Calculated results with some random noise added

| Compound | Case | Functional | Remark | Transition level above valence band (0/-1) [eV] |
|---|---|---|---|---|
| monoclinic HfO2 | C substituting for O with substitutional W on the Hf site as its nearest neighbour | approximate HSE06 | C_O–W_Hf can rearrange into a lower defect | 4.62 |